Machine-learning estimates, not calculations

- WSe2 (P63/mmc), Re migration by the interstitial mechanism, bulk 2H, charge +2: ML-estimated r2SCAN meta-GGA migration barrier 1.58 eV
- β-Si<sub>3</sub>N<sub>4</sub>, Sn interstitial migration, net charge +4: surrogate r2SCAN meta-GGA migration barrier 0.49 eV
- LiTaO3 (R3c), Ni migration by the interstitial mechanism, rhombohedral, charge +3: ML-predicted r2SCAN meta-GGA migration barrier 2.19 eV
- zincblende ZnSe, migration of the C<sub>Se</sub>–Vac<sub>Se</sub> pair, net charge 0: ML-estimated r2SCAN meta-GGA migration barrier 1.94 eV
- zircon-type HfSiO<sub>4</sub>, Mo interstitial migration, triply positive: ML-predicted HSE06 hybrid DFT migration barrier 1.13 eV
- Ga2O3 (C2/m), C migration by the vacancy mechanism, β-phase, on Ga's site, paired with a vacancy of Ga, charge -2: ML-estimated r2SCAN meta-GGA migration barrier 3.06 eV
- HfO2 (Pca21), Fe migration by the interstitial mechanism, polar orthorhombic, charge +3: ML-predicted r2SCAN meta-GGA migration barrier 2.95 eV
- Y2O3 (Ia-3), As migration by the vacancy mechanism, bixbyite, on O's site, paired with a vacancy of O, charge -1: surrogate HSE06 hybrid DFT migration barrier 2.71 eV
- SnO2 (P42/mnm), S migration by the interstitial mechanism, rutile, charge -2: surrogate r2SCAN meta-GGA migration barrier 0.53 eV
- diamond-cubic C, Te interstitial migration, singly positive: ML-r2SCAN meta-GGA migration barrier 5.93 eV
- α-quartz SiO<sub>2</sub>, Pt interstitial migration, singly positive: ML-predicted HSE06 hybrid DFT migration barrier 0.56 eV
- wurtzite ZnO, Br interstitial migration, triply positive: surrogate r2SCAN meta-GGA migration barrier 1.03 eV
- anatase TiO<sub>2</sub>, migration of the Lu<sub>Ti</sub>–Vac<sub>Ti</sub> pair, net charge -5: ML-estimated r2SCAN meta-GGA migration barrier 2.37 eV
- orthorhombic Si<sub>2</sub>N<sub>2</sub>O, In interstitial migration, triply positive: ML-r2SCAN meta-GGA migration barrier 0.98 eV
- bixbyite In<sub>2</sub>O<sub>3</sub>, N interstitial migration, net charge +5: estimated r2SCAN meta-GGA migration barrier 1.52 eV
- wurtzite BeO, Cu interstitial migration, doubly positive: surrogate r2SCAN meta-GGA migration barrier 0.93 eV